Properties predicted by machine learning for known or invented materials.

compound  symmetry  method  remark  result
Ag6 Au16 Ba1 Sr3 Y2  Cmm2  ML-r2SCAN+rVV10  -  bulk modulus B$_{0}$ 91 GPa
CaMn3Br8  R-3m  ML-r2SCAN+U+rVV10  without LO-TO splitting  maximum zone-center phonon frequency (no LO-TO splitting) 235 cm^-1
In$_{x}$Ga$_{1-x}$P (x = 0.9375)/AlAs$_{1-x}$Sb$_{x}$ (x = 0.5) heterojunction on a (001) GaP$_{0.5}$Sb$_{0.5}$ substrate  -  ML-HSE06+SOC  this method failed a lab check  band offset VBM(In$_{0.9375}$Ga$_{0.0625}$P) − VBM(AlAs$_{0.5}$Sb$_{0.5}$) -0.50 eV
a-ZrO$_{2}$–crystalline HfTi interface, with 2 interfacial O atoms per nm²  -  ML-r²SCAN  a learned potential made the glass; this method failed a lab check  gate electrode EWF 3.51 eV